Estimated by a model fitted to DFT

3C-SiC, Ni on C moving with a neighbouring V_C [0]
functional: ML-r2SCAN
migration barrier: 5.06 eV

SnO2 (space group P42/mnm), Bi interstitial with charge +3, rutile
functional: ML-predicted r2SCAN
migration barrier: 1.49 eV

orthorhombic YF3, mobile interstitial Hf [+2]
functional: ML-predicted HSE06
migration barrier: 1.8 eV

TiN (space group Fm-3m, cubic), vacancy-mediated vanadium diffusion on the N sublattice, rock-salt
functional: ML-predicted r²SCAN
migration barrier: 4.1 eV